# Predictions of a model fitted to DFT for real and hypothetical materials (not simulated directly)

compound & space group & case & method & remark & result \\
\hline
orthorhombic La2NbSi2O3 & No. 59 & - & ML-r²SCAN & - & ΔEf -2.41 eV per atom \\
amorphous Mg44Al34Ti15Si7 oxide & - & - & ML-r²SCAN & a learned potential made the glass & ΔEf -3.02 eV per atom \\
AlCrRhMg & F-43m & - & ML-r²SCAN & - & estimated band gap 0.00 eV \\
ZrMn2 & P63/mmc & (21-30) surface & ML-PBEsol & - & surface energy γ 2.80 J m⁻² \\
monoclinic Zn3MoN4 (zinc molybdenum nitride) & No. 5 & (1 1 -1) slab & ML-r²SCAN & - & ionization potential 5.35 eV \\
monoclinic rubidium indium diphosphate (RbInP2O7) & No. 14 & - & ML-r²SCAN & without LO-TO splitting & highest phonon wavenumber at q = 0 (without LO–TO splitting) 1238 cm⁻¹ \\
monoclinic Ba2CuF7 (barium copper fluoride) & No. 15 & - & ML-r²SCAN & without LO-TO splitting & highest phonon wavenumber at q = 0 (without LO–TO splitting) 602 cm⁻¹ \\
monoclinic Ca8Cu2Sn3Te11S2 & No. 4 & Sn-on-Cu antisite defect & ML-HSE06 & further charges may be stable & trap level Et − Ev (+1/0) 1.05 eV \\
Al5P3Se3 & Pmm2 & Se on Al's site & ML-HSE06 & further charges may be stable & trap level Et − Ev (0/-1) 0.79 eV \\
interface of PbHfxGe1−xO3 (x = 0.25) with SrGeO3 grown on LSAT(001) & - & - & an ML model of a dielectric-dependent hybrid with spin–orbit coupling & this method failed a lab check & conduction band offset ΔEc (positive if lower in the first layer) -1.62 eV \\
ScPt6Ga & I4/mmm & neutral Sc vacancy, Sc-rich & ML-r²SCAN & - & defect formation enthalpy ΔHf 4.98 eV \\
a-Ge–As–S (25 at.% Ge, 10 at.% As and 65 at.% S) & - & - & ML-HSE06 & a learned potential made the glass & estimated band gap (tail states excluded) 3.02 eV \\
rhombohedral CdIn4P4Se & No. 160 & interstitial H, in the growth regime where the defect forms most readily & ML-r2SCAN+rVV10 with HSE06 band edges & further charges may be stable & defect formation energy with EF halfway between the VBM and CBM 1.28 eV \\
AgNbO3/Y0.5Bi0.5ScO3 on BaSnO3(001) & - & - & an ML model of a dielectric-dependent hybrid with spin–orbit coupling & this method failed a lab check & valence band offset ΔEv (positive if lower in the second layer) 0.06 eV \\
CaSe(100) with a ZrC(100) overlayer & - & - & ML-r2SCAN+rVV10 with HSE06 band edges & this method failed a lab check & n-type barrier height 1.54 eV \\
trigonal BiB2O4F & No. 145 & interstitial Sr, in the growth regime where the defect forms most readily & ML-r2SCAN with HSE06 band edges & further charges may be stable & defect formation energy with EF halfway between the VBM and CBM 4.73 eV \\
monoclinic InSnO3 (indium tin oxide) & No. 14 & - & ML-HSE06 & - & estimated band gap 2.10 eV \\
amorphous Hf55Al37Zr8 oxide & - & - & ML-r²SCAN & a learned potential made the glass & εs 15.9 \\
Be4Zn9Si3Ni24Ge8 & P-4m2 & (110) surface & ML-r²SCAN & - & surface energy γ 1.34 J m⁻² \\
trigonal copper aluminium disulphide (CuAlS2) & No. 164 & N dopant on a S site & ML-r2SCAN with HSE06 band edges & further charges may be stable & trap level Et − Ev (0/-1) 0.33 eV \\
(1 1 1) triclinic CaTeON2 surface & No. 2 & - & ML-r²SCAN & - & ionization potential 5.19 eV \\
(1 1 2) tetragonal Tl2TeBr4 surface & No. 139 & - & ML-r²SCAN & - & surface energy γ 0.08 J m⁻² \\
interface between Y3Ni and a-Al2O3 & - & - & ML-r²SCAN & a learned potential made the glass; this method failed a lab check & effective work function (EWF) 3.39 eV \\
Sc2MoC3 & Pbam & (120) surface & ML-RPBE & - & adsorption energy of atomic oxygen at the GGA-RPBE level -1.97 eV \\
Au(111)/single-layer GaSe contact & - & - & ML-r2SCAN+rVV10 & - & work of adhesion W_adh for rigid separation 0.50 J m⁻² \\
tetragonal Nd2ScSi2 (neodymium scandium silicide) & No. 127 & (1 1 0) slab & ML-r²SCAN & - & electron work function 2.86 eV \\
triclinic Tl4Nb2S11 (thallium niobium sulfide) & No. 2 & (1 1 0) slab, from the bulk band edges & ML-HSE06 & - & ionization potential 5.26 eV \\
Na2AsH & I4mm & - & ML-r²SCAN & - & ΔEf -0.44 eV per atom \\
interface of In0.4375Ga0.5625P0.875Sb0.125 with HgxCd1−xS (x = 0.1875) grown on InP(001) & - & - & ML-HSE06 with spin–orbit coupling & this method failed a lab check & conduction band offset ΔEc (positive if lower in the first layer) -0.54 eV \\
a-GaGeAlOx (Ga:Ge:Al = 61:20:19) & - & - & ML-r2SCAN+rVV10 & a learned potential made the glass & Young's modulus E 112 GPa \\
NiPd on amorphous HfSiO4 & - & - & ML-r²SCAN & a learned potential made the glass & work of adhesion Wad for rigid separation 0.84 J m⁻² \\
FePt3Zn & C2/c & (010) surface & ML-r²SCAN & - & electron work function 4.95 eV \\